Properties predicted by machine learning for possibly hypothetical materials (not simulated directly):

Calculations on monoclinic C<sub>12</sub>H<sub>17</sub>KO [P2<sub>1</sub>] with ML-HSE06 yield a predicted VBM–CBM gap of 5.11 eV.

With ML-r2SCAN+rVV10, we obtain for Pnma SrZrO3(001) on R-3 ZnSnF6(01-12) (remark: this method failed a lab check) a work per unit area to separate the interface into two free surfaces of 1.43 J m-2.

Calculations on rhombohedral SrNiFeZn [R3m] with ML-r²SCAN yield a plasma energy of 3.86 eV.

Calculations on amorphous SiAsSbTeSe (atomic ratio Si:As:Sb:Te:Se = 9:24:17:25:25) with an ML model of a learned potential yield a density ρ of 4.80 g/cm³.

Calculations on triclinic Sr<sub>4</sub>TiN<sub>4</sub> [P-1] with ML-r²SCAN (remark: without LO-TO splitting) yield a highest-frequency Γ mode without LO–TO splitting of 698 cm-1.

Calculations on monoclinic BaTi<sub>3</sub>(BO<sub>3</sub>)<sub>4</sub> [C2] with ML-r2SCAN+U (remark: without LO-TO splitting) yield a highest-frequency Γ mode without LO–TO splitting of 1362 cm-1.

With ML-HSE06 + SOC, we obtain for In<sub>x</sub>Ga<sub>1−x</sub>As (x = 0.1875)/Si<sub>1−x</sub>Ge<sub>x</sub> (x = 0.5), (110) orientation, at the in-plane lattice constant of Ge (remark: this method failed a lab check) a conduction-band edge of Si<sub>0.5</sub>Ge<sub>0.5</sub> above that of In<sub>0.1875</sub>Ga<sub>0.8125</sub>As of 0.02 eV.

Calculations on trigonal YMo<sub>2</sub>C<sub>3</sub> [P-3m1] with ML-PBEsol + SOC yield a ρ(300 K) of 132 uOhm cm.

Calculations on tetragonal AlWO<sub>4</sub> [P-42<sub>1</sub>m] (temp. 300 K) with ML-r²SCAN yield a κ<sub>lat</sub> without phonon-isotope scattering of 18.0 W/(m K).

Calculations on Sn2V4C3S3 [C2/c] with ML-r²SCAN yield a plasma energy of 2.60 eV.

Calculations on single-layer ZrNCl/Sb (0001) with ML-r2SCAN+rVV10 with HSE06 band edges (remark: this method failed a lab check) yield a barrier height Φ<sub>Bn</sub> of 0.22 eV.

With ML-r²SCAN, we obtain for a (11-20)-oriented rhombohedral Sr<sub>4</sub>IrO<sub>6</sub> surface [R-3c] (from the bulk band edges) an IP of 2.43 eV.

With ML-r²SCAN, we obtain for Mn4Zn18Sn6Ir5Pt15 [Immm] a predicted VBM–CBM gap of 0.00 eV.

With ML-r²SCAN, we obtain for I in hcp Co at 550 K an intergranular segregation free energy of -1.16 eV.

With ML-r²SCAN, we obtain for orthorhombic BeS<sub>2</sub>Si [Cmcm] a shear elastic modulus of 34.8 GPa.

With ML-r²SCAN, we obtain for cubic TiCoIrIn [F-43m] a bulk modulus B of 187 GPa.

Calculations on C8H16LiNO [P21/c] with ML-r2SCAN+rVV10 yield a conduction-band effective mass of 3.7 mₑ.

Calculations on single-layer GaS/Re (0001) with ML-r2SCAN+rVV10 yield an unrelaxed work of adhesion of 1.08 J m-2.

With ML-r²SCAN, we obtain for triclinic KY(PO<sub>4</sub>)F [P1] a high-frequency dielectric constant of 2.65.

With ML-r2SCAN+rVV10, we obtain for amorphous Sn–Ga–O (28.5 at.% Sn, 5.8 at.% Ga and 65.7 at.% O) (remark: a learned potential made the glass) an E-modulus of 130 GPa.

Calculations on orthorhombic Ta<sub>5</sub>B<sub>6</sub> (010)/tetragonal Ba<sub>2</sub>HfS<sub>4</sub> (001) with ML-r2SCAN+rVV10 with HSE06 band edges (remark: this method failed a lab check) yield a barrier height Φ<sub>Bn</sub> of -0.79 eV.

With ML-r²SCAN, we obtain for the (11-1) surface of Sc5P2 [C2/c] a work function φ of 3.11 eV.

With ML-HSE06 + SOC, we obtain for In<sub>0.6875</sub>Al<sub>0.3125</sub>As<sub>0.5</sub>P<sub>0.5</sub>/Al<sub>0.125</sub>Ga<sub>0.875</sub>As<sub>0.5</sub>Sb<sub>0.5</sub>, (110) orientation, at the in-plane lattice constant of ZnS<sub>0.25</sub>Te<sub>0.75</sub> (remark: this method failed a lab check) a conduction-band edge of Al<sub>0.125</sub>Ga<sub>0.875</sub>As<sub>0.5</sub>Sb<sub>0.5</sub> above that of In<sub>0.6875</sub>Al<sub>0.3125</sub>As<sub>0.5</sub>P<sub>0.5</sub> of 0.15 eV.

Calculations on BaZr4(AsO4)6 [R-3] with ML-r²SCAN (remark: without LO-TO splitting) yield a highest-frequency Γ mode without LO–TO splitting of 1007 cm-1.

Calculations on amorphous Ni50Sr50 with ML-r²SCAN (remark: a learned potential made the glass) yield a density ρ of 4.31 g/cm³.

With ML-r2SCAN with HSE06 band edges, we obtain for antisite Hf on the Er sublattice in orthorhombic Er<sub>2</sub>HfTe<sub>5</sub> [Pnma] (defect formation energy minimized over growth conditions) (remark: further charges may be stable) a midgap formation energy of 0.56 eV.

Calculations on ZnO/Al<sub>x</sub>Ga<sub>1−x</sub>N (x = 0.5625), (10−10) orientation, at the in-plane lattice constant of ZnO with ML-HSE06 + SOC (remark: this method failed a lab check) yield a valence-band edge of ZnO above that of Al<sub>0.5625</sub>Ga<sub>0.4375</sub>N of 0.30 eV.

With ML-r2SCAN and r2SCAN+rVV10, we obtain for tetragonal Na<sub>2</sub>HgI<sub>4</sub> [I-4] a low-frequency dielectric constant of 7.6.

With ML-r2SCAN+rVV10, we obtain for Fm-3m Au(111) on F-43m BAs(110) (remark: this method failed a lab check) a work per unit area to separate the interface into two free surfaces of 1.51 J m-2.

With ML-r2SCAN+rVV10 with HSE06 band edges, we obtain for bct In (101)/rhombohedral MgPSe<sub>3</sub> (0001) (remark: this method failed a lab check) a barrier height Φ<sub>Bn</sub> of 0.61 eV.

With ML-r²SCAN, we obtain for NaSr2PdO4 [P-4m2] a predicted VBM–CBM gap of 0.06 eV.

Calculations on triclinic C<sub>12</sub>H<sub>11</sub>RhIN<sub>3</sub>O [P-1] with ML-r2SCAN+rVV10 yield a bulk modulus B of 13.4 GPa.